Estimates for ideal, clean interfaces

P6/mmm tantalum diboride (10-12)/I-42d cadmium tin arsenide (100) stack
functional: ML-predicted r2SCAN+rVV10
remark: this method failed a lab check: work of separation
work of separation: 2.05 J/m²

P42/mnm molybdenum dioxide (001)/Pnma strontium yttrium oxide (001) stack
functional: ML-predicted r2SCAN+rVV10
remark: this method failed a lab check: work of separation
work of separation: 1.9 J/m²

Pnma calcium stannate (010)/Cmc21 Ca3Ti2O7(100) stack
functional: ML-predicted r2SCAN+rVV10
work of separation: 2.94 J/m²

Pm-3m TmMg(100) on Cmcm InPO4(011)
functional: ML-predicted r2SCAN+rVV10
remark: this method failed a lab check: work of separation
work of separation: 3.75 J/m²

P63/mmc Nb2GaC(0001) on P-43m Cu3VS4(110)
functional: ML-predicted r2SCAN+rVV10
remark: this method failed a lab check: work of separation
work of separation: 3.1 J/m²

P-3m1 magnesium bromide (0001)/Fm-3m rubidium selenide (110) stack
functional: ML-predicted r2SCAN+rVV10
work of separation: 0.2 J/m²

P4/mbm Nb3Si2(100)/I-42d copper indium diselenide (110) stack
functional: ML-predicted r2SCAN+rVV10
remark: this method failed a lab check: work of separation
work of separation: 2.36 J/m²

P6/mmm niobium diboride (10-11)/Fm-3m nickel disilicide (111) stack
functional: ML-predicted r2SCAN+rVV10
work of separation: 2.28 J/m²

Pnma lead chloride (001)/P63/mmc molybdenum diselenide (0001) stack
functional: ML-predicted r2SCAN+rVV10
work of separation: 0.28 J/m²

Pnma titanium monosilicide (001)/Fm-3m palladium(111) stack
functional: ML-predicted r2SCAN+rVV10
work of separation: 4.2 J/m²

Pbcn dimolybdenum carbide (010)/P63/mmc Ti2GaN(0001) stack
functional: ML-predicted r2SCAN+rVV10
work of separation: 5.07 J/m²

Im-3m niobium(110)/P63/mmc titanium aluminum carbide 312 (0001) stack
functional: ML-predicted r2SCAN+rVV10
work of separation: 4.47 J/m²

Pm-3m HfIr3(110)/Pbam Y4C5(100) stack
functional: ML-predicted r2SCAN+rVV10
work of separation: 3.37 J/m²

P-3m1 PtSe2(0001) on P4/mmm FeNi(101)
functional: ML-predicted r2SCAN+rVV10
work of separation: 1.7 J/m²

Cmcm chromium monoboride (021)/Pnma trinickel boride (001) stack
functional: ML-predicted r2SCAN+rVV10
work of separation: 5.85 J/m²

Cu(001) on MgTiO3(10−14) (ilmenite structure)
functional: ML-predicted r2SCAN+rVV10
remark: this method failed a lab check: a work of adhesion's change between two substrates
work of separation: 1.03 J/m²

Im-3m cesium(100)/F-43m indium phosphide (100) stack
functional: ML-predicted r2SCAN+rVV10
remark: this method failed a lab check: work of separation
work of separation: 0.91 J/m²

Pnma tin selenide (100)/C2/m Ga4GeO8(001) stack
functional: ML-predicted r2SCAN+rVV10
work of separation: 0.52 J/m²

Fd-3m LuIr2(111) on R-3m Sr3P2O8(0001)
functional: ML-predicted r2SCAN+rVV10
remark: this method failed a lab check: work of separation
work of separation: 1.95 J/m²

I4/m Nb5Se4(110) on Pm-3m TmTl(111)
functional: ML-predicted r2SCAN+rVV10
work of separation: 1.53 J/m²

I-43d Cu15Si4(110)/Fm-3m barium selenide (100) stack
functional: ML-predicted r2SCAN+rVV10
remark: this method failed a lab check: work of separation
work of separation: 1.27 J/m²

Pbcn calcium metaniobate (010)/Cmcm Gd3NbO7(100) stack
functional: ML-predicted r2SCAN+rVV10
work of separation: 1.85 J/m²

P21/c lanthanum vanadate (001)/P41212 tellurium dioxide (110) stack
functional: ML-predicted r2SCAN+rVV10
work of separation: 0.75 J/m²

Pm-3m MgAg(110)/Fd-3m ZrW2(110) stack
functional: ML-predicted r2SCAN+rVV10
work of separation: 2.94 J/m²

Pm-3m TaIr3(110)/P63/mmc tungsten diselenide (0001) stack
functional: ML-predicted r2SCAN+rVV10
remark: this method failed a lab check: work of separation
work of separation: 1.5 J/m²

Cmc21 molybdenum diphosphide (010)/I41/amd tin(100) stack
functional: ML-predicted r2SCAN+rVV10
work of separation: 1.14 J/m²

Mo(110) on Ga2O3(010) (β-gallia structure)
functional: ML-predicted r2SCAN+rVV10
remark: this method failed a lab check: a work of adhesion's change between two substrates
work of separation: 2.96 J/m²

P63/mcm Hf5Si3(0001)/P63/mmc boron nitride (0001) stack
functional: ML-predicted r2SCAN+rVV10
remark: this method failed a lab check: work of separation
work of separation: 0.91 J/m²

R-3m diyttrium carbide (0001)/P3121 IrGe4(0001) stack
functional: ML-predicted r2SCAN+rVV10
work of separation: 3.22 J/m²

gallium(010)–lead fluoride (110) interface
functional: ML-predicted r2SCAN+rVV10
remark: this method failed a lab check: a work of adhesion's change between two substrates
work of separation: 0.55 J/m²

Fm-3m palladium(100)/P4/mbm Nb3Si2(100) stack
functional: ML-predicted r2SCAN+rVV10
work of separation: 4.75 J/m²

Pmmn copper monotelluride (001)/I4/mmm La2BiO2(101) stack
functional: ML-predicted r2SCAN+rVV10
work of separation: 0.72 J/m²